Machine-learning estimates, not calculations

Calculations on a film of Bi4Se3(0001) on vanadium pentoxide (001) with ML-estimated r2SCAN+rVV10 (remark: this method failed a lab check: work of separation) yield a work of separation W_sep of 0.5 J m-2.

Calculations on a film of tungsten diselenide (0001) on xenon tetrafluoride (10-2) with ML-estimated r2SCAN+rVV10 yield a work of separation W_sep of 0.2 J m-2.